Learned estimates of DFT results for known or invented materials:

When a (100)-oriented Mg₃AuBi surface [P2₁/m] is calculated with ML-r2SCAN, the electron work function is 3.75 eV.
When GaAs₃O₉ [P2₁/c] is calculated with ML-r2SCAN (remark: without LO-TO splitting), the highest Γ-point phonon frequency is 1022 cm-1.
We ran ML-PBEsol with spin–orbit coupling on Ti7HfN8 [Fm-3m] and found that its bulk resistivity at room temperature is 17.5 μΩ-cm.
We ran ML-r2SCAN+rVV10 with HSE06 band edges on Sr₃GeO(010) [Pnma] contacted by RuAl(100) [Pm3̄m] (remark: this method failed a lab check) and found that its n-type SBH is 0.89 eV.
When the Pt₃In–SiGe(110) interface is calculated with ML-r2SCAN with HSE06 band edges (remark: this method failed a lab check), the n-type SBH is 0.82 eV.
When BaTi₃Co₆S₉ [P1] is calculated with ML-r2SCAN, the E_f is -1.06 eV atom⁻¹.
We ran ML-HSE06 with spin–orbit coupling on the Sn₀.₀₆₂₅Cu₀.₉₃₇₅/Ge₀.₅₉₃₇₅Si₀.₄₀₆₂₅ heterojunction on a (001) Si₀.₂₁₈₇₅Ge₀.₇₈₁₂₅ substrate (remark: this method failed a lab check) and found that its VBO (Cu₀.₉₃₇₅Sn₀.₀₆₂₅ − Si₀.₄₀₆₂₅Ge₀.₅₉₃₇₅) is -0.26 eV.
When FeF₂(001) [P4₂/mnm] on a ZnGa₂O₄(100) [Fd3̄m] substrate is calculated with ML-r2SCAN+rVV10 with HSE06 band edges, the VBO (FeF₂ − ZnGa₂O₄) is 2.25 eV.